compound; space group; method; lowest plasmon [eV]
MgNi3In2; P6/mmm; ML-DFT (r2SCAN); 12.1
Sn2Ir3Al; R-3m; ML-DFT (r2SCAN); 18.8
Ag2 Cu6 La6 Pt1; R3, rhombohedral; ML-DFT (r2SCAN); 11.2
PrRhSn; P-62m; ML-DFT (r2SCAN); 14.0
Ag1 Pt4 Sb3 Sr2; P-4m2, tetragonal; ML-DFT (r2SCAN); 12.7
Au1 Cu1 Sb4; P2₁/c, monoclinic; ML-DFT (r2SCAN); 15.7
In1 Ni1 Zn1 Zr1; F-43m, cubic; ML-DFT (r2SCAN); 14.1
Ti7AlN2; P4/mmm; ML-DFT (r2SCAN); 16.3
Ge8 La4 Sc4 Ta1 W3; I2₁2₁2₁, orthorhombic; ML-DFT (r2SCAN); 15.4
Pd1 Pt2 V1; I4/mmm, tetragonal; ML-DFT (r2SCAN); 19.9
Cr2 Ge11 Sm1 Zr6; Pmmn, orthorhombic; ML-DFT (r2SCAN); 17.5
Ga3 In1 Sc5; P6₃/mcm, hexagonal; ML-DFT (r2SCAN); 13.7
Mn1 Pt2 Ta1; Amm2, orthorhombic; ML-DFT (r2SCAN); 14.0
Ca1 Pd1 Sc1 Sn2; C2/m, monoclinic; ML-DFT (r2SCAN); 13.0
Ba1 P2 Ru5; Immm, orthorhombic; ML-DFT (r2SCAN); 16.4
Y2Pd2GeAl; P-4m2; ML-DFT (r2SCAN); 14.0